formula & symmetry & system & theory & heat-capacity-weighted relative anharmonic linewidth (% of phonon frequency) \\
\hline
B2SeS2 & R3m & at 300 K & ML-r2SCAN+rVV10 & 0.46 \\